According to ML-HSE06, monoclinic TlPb2InSe4 (C2/m) has an estimated E_gap of 0.61 eV.
According to ML-HSE06, monoclinic BaP10 (P2_1/c) has an estimated E_gap of 1.85 eV.
According to ML-HSE06, orthorhombic KNaAuSb (Amm2) has an estimated E_gap of 0.93 eV.
At the ML-HSE06 level, Sr2YPdO6 (C2/m) shows an estimated E_gap of 0.00 eV.